Estimated by a model fitted to DFT

According to ML-estimated r²SCAN+rVV10, Pm-3m LaPd3(100) on Cmcm DyCl3(001) (remark: this method failed a lab check: work of separation) has a W_sep of 0.95 J m⁻².